Estimated by a model fitted to DFT

We ran ML-estimated HSE06 on C on O's site next to interstitial O in bixbyite Y2O3 (remark: shallow levels aren't counted) and found that its E(-1/-2) − E_VBM is 4.23 eV.

When N at a site normally held by B adjacent to an empty B lattice site in h-BN is calculated with ML-predicted HSE06 (remark: shallow levels aren't counted), the E(-1/-2) − E_VBM is 4.16 eV.